Rough figures, taken from calculations and perturbed at random

monoclinic HfO2, substitutional C on the O site next to the Ta_Hf substitutional defect; approximate HSE06 (remark: C_O–Ta_Hf(+7) may not be converged; the host may rearrange around C_O(+6); C_O(+6) may not be converged); pair binding energy (C_O(+6) + Ta_Hf(+1) → C_O–Ta_Hf(+7)): -1.77 eV
zinc-blende SiGe (space group F-43m), B at a Ge site next to a vacant Si site, an ordered alloy; approximate HSE06; ε(-1/-2) above the valence band maximum: 0.85 eV
α-quartz SiO2, complex of Sn at a Si site and an O atom at an interstitial site; approximate HSE06 (remark: the host may rearrange around Sn_Si–O_i(-1)); location of ε(-1/-2) above the valence band edge: 4.3 eV
2H-AlN, nearest-neighbour configuration of a single S atom replacing N and the N_i defect; approximate HSE06 (remark: the host may rearrange around S_N–N_i(+2)); binding energy (positive if they attract) (S_N(+1) + N_i(+1) → S_N–N_i(+2)): -1.3 eV
wurtzite GaN (space group P63mc), Li replacing a Ga atom next to Mn substituting for Ga; approximate HSE06; E_C − ε(-1/-2): 2.15 eV
Ga2O3, Ge_int^+4, β-phase; approximate HSE06 (remark: In r2SCAN a form with the displaced host atom further from the guest, or the host further rearranged, lies up to 0.1 eV below the lowest compact form); rate-limiting migration barrier (along [0 0 1]): 0.16 eV
rutile GeO2, substitutional N on the O site and N substituting for O side by side; approximate HSE06; ε(+3/+2) − E_V: 1.37 eV
anatase TiO2, La(Ti) diffusing via V(Ti) [-5]; approximate HSE06; migration barrier (along [1 0 0]): 2.29 eV
orthorhombic Si2N2O, P_Si-H_i pair; approximate HSE06 (remark: P_Si–H_i(+2) is lower with its parts further apart); ε(+2/0) above the valence band maximum: 2.32 eV
zinc-blende CdTe, F_Te-V_Cd pair; approximate HSE06; binding energy associated with F_Te(+1) + v_Cd(-2) → F_Te–v_Cd(-1): 1.31 eV
θ-Al2O3, aluminum vacancy beside nitrogen at an oxygen site; approximate HSE06 (remark: N_O–v_Al(+2) can rearrange into a lower defect; N_O–v_Al can rearrange into a lower defect); +3/+2 charge-state transition energy above the VBM: 2.01 eV
monoclinic ZrO2, Sc on Zr's site next to Ta on Zr's site; approximate HSE06 (remark: the host may rearrange around Sc_Zr(+1)); energy gain upon Sc_Zr(+1) + Ta_Zr(+1) → Sc_Zr–Ta_Zr(+2): -0.64 eV
rhombohedral LaAlO3, Hf on Al's site next to Sr on La's site; approximate HSE06; transition level below conduction band (+1/0): 5.15 eV
4H-SiC (space group P63mc), N interstitial with C substituting for Si as its nearest neighbour; approximate HSE06 (remark: the host may rearrange around C_Si–N_i(+3); C_Si–N_i(+2) can rearrange into a lower defect; the host may rearrange around C_Si–N_i(+2); C_Si–N_i can rearrange into a lower defect); transition level above valence band (+3/+2): 0.79 eV
zircon, ZrSiO4, H at an interstitial site in the first coordination shell of an extra H atom between lattice sites; approximate HSE06; transition level above valence band (+2/0): 3.91 eV
HfZrO4 (space group Pc), O_i-O_i complex, an ordered alloy; approximate HSE06 (remark: the host may rearrange around O_i–O_i(+4); O_i–O_i(+4) may not be converged); +4/+2 level below the conduction band minimum: 5.12 eV
diamond cubic Si, Bi_Si-S_Si pair; approximate HSE06; E_B (neutral): 1.13 eV
GaAs (space group F-43m), H_int in the +1 charge state, zinc-blende; approximate r2SCAN; kinetic barrier to long-range diffusion (in all three dimensions): 0.8 eV
WS2 (space group P63/mmc), 0 state of Mn_int, bulk 2H, unpaired electrons: 3; approximate HSE06 (remark: In r2SCAN, at the highest saddle, 1.0 electrons are in levels that lie above the host's conduction edge or under 0.15 eV below it, so they may be the host's, and the defect may not hold this charge there); activation energy for migration (within the (0 0 1) plane): 0.41 eV
La2O3 (space group P-3m1), Ta interstitial [+2], hexagonal, unpaired electrons: 3; approximate r2SCAN; migration barrier (within the (0 0 1) plane): 1.65 eV
β-Si3N4, nitrogen vacancy next to a silicon vacancy; approximate HSE06 (remark: v_Si can rearrange into a lower defect); Fermi-level-dependent binding energy at the valence band's top: 2.77 eV
bixbyite In2O3 (space group Ia-3), substitutional F on the O site directly beside one Ge atom in place of a host In atom; approximate HSE06; binding energy evaluated at the conduction band's bottom: -0.12 eV
hexagonal BN, complex of oxygen at a nitrogen site and oxygen replacing a nitrogen atom; approximate HSE06; ε(+1/0) referenced to the valence band edge: 3.08 eV
cubic GaP, N on the P sublattice paired with the Si-on-Ga substitution at nearest-neighbour distance; approximate HSE06; binding energy for N_P(0) + Si_Ga(+1) + 2 e⁻ → N_P–Si_Ga(-1): 0.75 eV
fluorite CaF2, first-neighbour pair formed by the Y_Ca substitutional defect and Na occupying one Ca site; approximate HSE06; binding energy for all-neutral constituents: 8.73 eV
periclase (MgO), Sc replacing a Mg atom next to a V_Mg vacancy; approximate HSE06; thermodynamic 0/-1 level above the valence band: 0.87 eV
zinc-blende InP, Be_In–V_In complex in charge state -4; approximate HSE06 (remark: The guest and the vacancy have formal charges of one sign, so they may repel, and be kept together only by the definition); long-range migration barrier (in all three dimensions): 2.18 eV
crystalline InGaZnO4, with Ga and Zn ordered in rows, Li occupying one Zn site in the first coordination shell of the N-on-O substitution; approximate HSE06 (remark: N_O(+4) may not be converged); pair binding energy (Li_Zn(-1) + N_O(+4) → Li_Zn–N_O(+3)): 1.02 eV
wurtzite ZnO, +4 state of C in interstitial configuration; approximate r2SCAN; long-range migration barrier (within the (0 0 1) plane): 1.71 eV
zinc-blende ZnTe, empty Te lattice site immediately neighbouring an empty Te lattice site; approximate HSE06 (remark: v_Te–v_Te can rearrange into a lower defect; v_Te can rearrange into a lower defect); binding energy (positive if they attract) (v_Te(0) + v_Te(0) → v_Te–v_Te(0)): 0.7 eV
2H-WSe2 (space group P63/mmc), N substituting for Se and H at an interstitial site on neighbouring sites; approximate HSE06; binding energy with the Fermi level at mid-gap: 2.17 eV
diamond, complex of a Mg_C substitution and a vacant C site; approximate HSE06; energy lowering upon pairing, Mg_C(-1) + v_C(0) → Mg_C–v_C(-1): 8.72 eV